Estimates for ideal, clean interfaces

When Y(0001) on a Re-terminated ReB2(0001) substrate is calculated with ML-predicted r2SCAN+rVV10 (remark: this method has passed no lab check, and failed one on pairs that react), the separation work is 3.48 J/m2. When SrCN2(01-12) on cubic BN(110) is calculated with ML-predicted r2SCAN+rVV10, the ideal work of separation (W_sep) is 0.75 J/m2. We ran ML-predicted r2SCAN+rVV10 on WC(10-11) on Ag2SO4(001) (remark: this method failed a lab check: work of separation) and found that its ideal work of separation (W_sep) is 2.23 J/m2. We ran ML-predicted r2SCAN+rVV10 on YCuS2(100) on CsCl(110) and found that its ideal work of separation (W_sep) is 0.37 J/m2. We ran ML-predicted r2SCAN+rVV10 on VN(100) on LaSb(100) and found that its ideal work of separation (W_sep) is 1.12 J/m2. When TaP(001) on SrY2O4(001) is calculated with ML-predicted r2SCAN+rVV10 (remark: this method failed a lab check: work of separation), the ideal work of separation (W_sep) is 2.49 J/m2. When MoB(001) on CaPtO3(011) is calculated with ML-predicted r2SCAN+rVV10 (remark: this method failed a lab check: work of separation), the ideal work of separation (W_sep) is 2.96 J/m2. When VB2(10-11) on BaS(100) is calculated with ML-predicted r2SCAN+rVV10 (remark: this method failed a lab check: work of separation), the ideal work of separation (W_sep) is 0.7 J/m2. We ran ML-predicted r2SCAN+rVV10 on F-43m ScNiSb(110) on Ama2 Sr2SnS4(010) and found that its ideal work of separation (W_sep) is 1.16 J/m2. We ran ML-predicted r2SCAN+rVV10 on Sr2NI(0001) on Si(111) and found that its ideal work of separation (W_sep) is 0.66 J/m2. When Rh(001) on a corundum-structured In2O3(11−20) substrate is calculated with ML-predicted r2SCAN+rVV10 (remark: this method failed a lab check: a work of adhesion's change between two substrates), the separation work is 2 J/m2. When Imma Zn2SnO4(001) [spinel (100)] on Pmmm KAuO2(010) is calculated with ML-predicted r2SCAN+rVV10, the ideal work of separation (W_sep) is 0.93 J/m2. We ran ML-predicted r2SCAN+rVV10 on ZrAl3(001) on Cu2S(101) (remark: this method failed a lab check: work of separation) and found that its ideal work of separation (W_sep) is 1.79 J/m2. When ZrRu(100) on WO3(001) is calculated with ML-predicted r2SCAN+rVV10 (remark: this method failed a lab check: work of separation), the ideal work of separation (W_sep) is 2.76 J/m2. When RuGe(110) on SrF2(110) is calculated with ML-predicted r2SCAN+rVV10, the ideal work of separation (W_sep) is 0.4 J/m2. We ran ML-predicted r2SCAN+rVV10 on Ca3BiN(100) on Ba2ZrO4(001) and found that its ideal work of separation (W_sep) is 0.94 J/m2. We ran ML-predicted r2SCAN+rVV10 on P4/mmm TiAl(110) on Pm-3m TmMg(110) and found that its ideal work of separation (W_sep) is 2.38 J/m2. We ran ML-predicted r2SCAN+rVV10 on CoGa(110) on Zr3O(10-11) and found that its ideal work of separation (W_sep) is 3.08 J/m2. We ran ML-predicted r2SCAN+rVV10 on As2Se3(010) on PtO2(010) and found that its ideal work of separation (W_sep) is 1.25 J/m2. We ran ML-predicted r2SCAN+rVV10 on Zn3Mo2O9(001) on TlBiTe2(0001) and found that its ideal work of separation (W_sep) is 0.42 J/m2. We ran ML-predicted r2SCAN+rVV10 on Nb2GaC(0001) on TiH2(112) and found that its ideal work of separation (W_sep) is 3.12 J/m2. When In(101) on CsAgO(100) is calculated with ML-predicted r2SCAN+rVV10 (remark: this method failed a lab check: work of separation), the ideal work of separation (W_sep) is 0.51 J/m2. When HfMo2(100) on Pt(100) is calculated with ML-predicted r2SCAN+rVV10, the ideal work of separation (W_sep) is 6.13 J/m2. When Cu(111) on YGa2(10-11) is calculated with ML-predicted r2SCAN+rVV10, the ideal work of separation (W_sep) is 2.55 J/m2.